# Estimates from a network trained on simulations for known or invented materials

With ML-r2SCAN+U and HSE06, we obtain for SrFeSn(PO4)3 [R-3] a static k value of 10.3.
Calculations on Fe2Ni7 [P-62m] with ML-r2SCAN yield an electron-phonon resistivity at 300 K of 3.41 μΩ cm.
Calculations on a-Al29Ge37Se25Te9 with ML-r2SCAN+rVV10 (remark: a learned potential made the glass) yield a density (d) of 4.45 g cm⁻³.
Calculations on Ga2SiO5 [Pnnm] with ML-r2SCAN, without spin-orbit coupling, over all directions yield an effective mass of electrons of 0.39 m0.